Estimated by a model fitted to DFT

R-3 CaMgC2O6(10-14) on R-3 MgPdF6(01-12) was studied in estimated r²SCAN+rVV10, where its work of separation equals 0.61 J/m².
Within estimated r²SCAN+rVV10, K2S3 (010) [Cmc2_1] on Zr3GeO8 (001) [I-42m] is found to have a work of separation of 0.64 J/m².
Within estimated r²SCAN+rVV10, SrPd5 (10-10) [P6/mmm] on LiTa3O8 (010) [C2/c] (remark: this method failed a lab check: work of separation) is found to have a work of separation of 1.58 J/m².
Rb2PbCl6 (110) [Fm-3m] on AlAs (110) [F-43m] was studied in estimated r²SCAN+rVV10, where its work of separation equals 1.11 J/m².